Estimated by a model fitted to DFT

At the ML-r²SCAN+rVV10 level, the PdSi (111) [Pnma]/Nb (110) [Im$\bar{3}$m] interface shows a work of separation of 4.31 J/m². At the ML-r²SCAN+rVV10 level, the CaZrO$_3$ (010) [Pnma]/Bi$_2$OS$_2$ (001) [P4/nmm] interface shows a work of separation of 1.1 J/m². According to ML-r²SCAN+rVV10, the RbLaO$_2$ (0001) [R$\bar{3}$m]/ZrO$_2$ (110) [P2$_1$/c] interface has a work of separation of 0.24 J/m². At the ML-r²SCAN+rVV10 level, Pm-3m ScPt3(100) on I4/mmm Ba2ZrO4(001) (remark: this method failed a lab check: work of separation) shows a work of separation of 1.09 J/m². According to ML-r²SCAN+rVV10, the BiCuS$_2$ (001) [Pnma]/YCuO$_2$ (11$\bar{2}$2) [P6$_3$/mmc] interface has a work of separation of 0.87 J/m². At the ML-r²SCAN+rVV10 level, the NdB$_6$ (111) [Pm$\bar{3}$m]/CoGa (110) [Pm$\bar{3}$m] interface shows a work of separation of 2.16 J/m². According to ML-r²SCAN+rVV10, I4/mcm Ta5Si3(110) on I-42m Ag2BaGeS4(100) (remark: this method failed a lab check: work of separation) has a work of separation of 2.41 J/m². At the ML-r²SCAN+rVV10 level, the CuAu (101) [P4/mmm]/Nb$_5$Ge$_3$ (211) [I4/mcm] interface shows a work of separation of 2.99 J/m². According to ML-r²SCAN+rVV10, the ZrSe$_3$ (001) [P2$_1$/m]/Sb$_2$S$_3$ (100) [Pnma] interface has a work of separation of 0.24 J/m². According to ML-r²SCAN+rVV10, Fd-3m LaNi2(100) on I4/mmm TiAl3(112) has a work of separation of 3.04 J/m². According to ML-r²SCAN+rVV10, the LaSn$_3$ (110) [Pm$\bar{3}$m]/HfZrO$_4$ (001) [P$\bar{1}$] [baddeleyite (001)] interface (remark: this method failed a lab check: work of separation) has a work of separation of 1.03 J/m². At the ML-r²SCAN+rVV10 level, the TaN (100) [Fm$\bar{3}$m]/AcOBr (001) [P4/nmm] interface (remark: this method failed a lab check: work of separation) shows a work of separation of 0.5 J/m². According to ML-r²SCAN+rVV10, the LiPd (10$\bar{1}$0) [P$\bar{6}$m2]/CdS (11$\bar{2}$0) [P6$_3$mc] interface (remark: this method failed a lab check: work of separation) has a work of separation of 1.55 J/m². At the ML-r²SCAN+rVV10 level, the MoO$_2$ (101) [P4$_2$/mnm]/YCo$_5$ (0001) [P6/mmm] interface shows a work of separation of 2.54 J/m². According to ML-r²SCAN+rVV10, the Au$_2$O$_3$ (010) [Fdd2]/BaF$_2$ (110) [Fm$\bar{3}$m] interface has a work of separation of 0.97 J/m². At the ML-r²SCAN+rVV10 level, the Zr$_3$Te (110) [I$\bar{4}$]/RbGeI$_3$ (100) [Pm$\bar{3}$m] interface (remark: this method failed a lab check: work of separation) shows a work of separation of 1.84 J/m². According to ML-r²SCAN+rVV10, the BaTiO$_3$ (100) [P4mm]/RbN$_3$ (001) [I4/mcm] interface has a work of separation of 0.67 J/m². At the ML-r²SCAN+rVV10 level, the TiPtGe (100) [F$\bar{4}$3m]/Cu$_3$TaTe$_4$ (100) [P$\bar{4}$3m] interface shows a work of separation of 1.67 J/m². According to ML-r²SCAN+rVV10, the GaAs (110) [F$\bar{4}$3m]/CaSnO$_3$ (01$\bar{1}$2) [R$\bar{3}$] interface has a work of separation of 1.05 J/m². According to ML-r²SCAN+rVV10, the SiO$_2$ (01$\bar{1}$1) [P3$_2$21]/CaMg$_2$Bi$_2$ (0001) [P$\bar{3}$m1] interface has a work of separation of 1.79 J/m². According to ML-r²SCAN+rVV10, the CsO (011) [Immm]/BaAgP (11$\bar{2}$0) [P6$_3$/mmc] interface has a work of separation of 0.34 J/m². According to ML-r²SCAN+rVV10, I41/amd Sn(101) on F-43m SiC(100) (remark: this method failed a lab check: work of separation) has a work of separation of 3.31 J/m². At the ML-r²SCAN+rVV10 level, the Nb$_3$Sn (100) [Pm$\bar{3}$n]/Zn (0001) [P6$_3$/mmc] interface shows a work of separation of 2.77 J/m². According to ML-r²SCAN+rVV10, the PdCoO$_2$ (01$\bar{1}$2) [R$\bar{3}$m]/HfRu (100) [Pm$\bar{3}$m] interface has a work of separation of 4.52 J/m².